Approximate values from a learned model for real and hypothetical materials (not first-principles results).

According to ML-r2SCAN+U+rVV10, monoclinic TlTi2O6 (thallium titanium oxide) (space group C2/m, No. 12) has a mh* of 2.36 mₑ. According to ML-HSE06, monoclinic PbHfCl6 (lead hafnium chloride) (space group C2, No. 5) has an estimated band-gap energy of 4.85 eV. At the ML-r2SCAN level, tetragonal Zr5AuSb3 (zirconium gold antimonide) (space group P4/mmm, No. 123) shows a ρ(300 K) of 41.1 μΩ·cm. According to ML-r2SCAN+rVV10, a (100)-oriented surface of orthorhombic potassium triselenide (K2Se3) (space group Pnma, No. 62) (from the bulk band edges) has a valence band maximum below the vacuum level of 4.85 eV. At the ML-HSE06 + SOC level, the interface of AlxGa1−xSb (x = 0.6875) with Al0.25Ga0.75As0.1875Sb0.8125, strained to InAs (001) (remark: this method failed a lab check) shows a CBO (Al0.25Ga0.75As0.1875Sb0.8125 − Al0.6875Ga0.3125Sb) of -0.41 eV. According to ML-r2SCAN and r2SCAN+rVV10, orthorhombic Si7Se4S10 (space group Ibam, No. 72) has an ε(0) of 4.76. According to ML-DD-RSH-CAM with spin-orbit coupling, orthorhombic Ag2Te2S5 (space group Ima2, No. 46) has an estimated band-gap energy of 1.26 eV. According to ML-r2SCAN, Ti3MnRu4Mg4GaSi3 (space group R3m) has a formation energy from the elements of -0.50 eV/atom. According to ML-r2SCAN, LaSr on amorphous ZrO2 (remark: a learned potential made the glass) has a work of separation with slabs frozen at the interface geometry of 3.36 J/m^2. At the ML-r2SCAN+rVV10 level, La8Ru3PdPt4 (space group P6/mmm) shows a formation energy from the elements of -0.78 eV/atom. At the ML-r2SCAN+rVV10 level, a trigonal intermetallic La6Co2Pt(0001) slab (space group P-31m, No. 162) shows a specific surface energy of 0.62 J/m^2. According to ML-r2SCAN, orthorhombic Ti6Sn2Sb (titanium tin antimonide) (space group Cmmm, No. 65) has an orientation-averaged linear expansion coefficient α(300 K) of 9.7 ppm/°C.